# Predictions of a model fitted to DFT for possibly hypothetical materials (not simulated directly)

Sr₃PN in P42₁2 was studied in ML-r²SCAN+rVV10 (remark: without LO-TO splitting), where its highest Γ-point phonon frequency equals 421 cm^-1. Within ML-r²SCAN+rVV10, C₅H₄CoN₂O₅ in P2₁ (remark: without LO-TO splitting) is found to have a highest Γ-point phonon frequency of 3569 cm^-1. Within ML-r²SCAN, Ge3N4 in R-3m (remark: without LO-TO splitting) is found to have a highest Γ-point phonon frequency of 896 cm^-1. beryllium cadmium selenide (Be₄CdSe₅) in Cm was studied in ML-r²SCAN (remark: without LO-TO splitting), where its highest Γ-point phonon frequency equals 575 cm^-1. Within ML-r²SCAN, ScCaSe₂F in Aem2 (remark: without LO-TO splitting) is found to have a highest Γ-point phonon frequency of 399 cm^-1. Within ML-r²SCAN, cesium niobium vanadium nitride (Cs₅NbVN₇) in Pbcn (remark: without LO-TO splitting) is found to have a highest Γ-point phonon frequency of 1195 cm^-1. MnAs₃O₉ in C222₁ was studied in ML-r²SCAN+U (remark: without LO-TO splitting), where its highest Γ-point phonon frequency equals 1005 cm^-1. Within ML-HSE, GaOCl (gallium oxychloride) in P4₁2₁2 (remark: without LO-TO splitting) is found to have a highest Γ-point phonon frequency of 765 cm^-1.